Q: What does ML-hybrid DFT (HSE06) give for Ni2AuTeO6 (space group P1)?
A: The electronic permittivity is 5.37.

Task: estimate the ML-hybrid DFT (HSE06) result for Ba3Se2S (space group P-3m1).
Answer: electronic permittivity 4.56

Q: What does ML-DFT (r2SCAN) give for Be4As2Te (space group P42/nmc)?
A: The electronic permittivity is 9.6.

Q: What does ML-hybrid DFT (HSE06) give for LaCu3Co4O12 (space group Im-3)?
A: The electronic permittivity is 7.74.

Task: estimate the ML-hybrid DFT (HSE06) result for SrZn2MoN4 (space group P21/c).
Answer: electronic permittivity 5.84

Task: estimate the ML-HSE06, on the structure from r²SCAN+U result for La2SrO4 (space group I4/mmm).
Answer: electronic permittivity 3.84

Q: What does ML-hybrid DFT (HSE06) give for Tl2CoSe2 (space group Ibam)?
A: The electronic permittivity is 10.3.

Q: What does ML-hybrid DFT (HSE06) give for Yb2CoTiO6 (space group P21/c)?
A: The electronic permittivity is 4.91.